Output of a DFT surrogate for possibly hypothetical materials (not simulated directly)

ML-r2SCAN+rVV10 predicts that amorphous B96Bi2Sr2 oxide (remark: a learned potential made the glass) has a formation energy per atom of -2.56 eV atom⁻¹.

ML-DFT-r2SCAN predicts that rhombohedral NaBO2 (R-3c) has a κL (avg., isotopically pure, 300 K, r2SCAN-BTE) of 1.35 W/m·K.

ML-DFT-HSE06 predicts that monoclinic TmBiO3 (C2/c) (remark: 4f levels left out) has an estimated Eg of 4.11 eV.

ML-r2SCAN+rVV10 predicts that monoclinic ordered LiIn0.5Al0.5Te2 (Pc) has a shear modulus of 12.4 GPa.

ML-DFT-r2SCAN gives monoclinic SrTiVO5 (C2/c) a ΔEf of -3.12 eV atom⁻¹.

ML-r2SCAN+rVV10 gives single-layer WSe2 contacted by Au(111) an unrelaxed work of adhesion of 0.62 J/m².

ML-r2SCAN+rVV10 gives a hexagonal LaGa2(10-12)/cubic ZnS(110) junction (remark: this method failed a lab check) a work of separation W_sep of 1.44 J/m².

ML-DFT-r2SCAN gives orthorhombic Sr4IrZn3 (Pmm2) a room-temperature resistivity of 40.7 micro-ohm cm.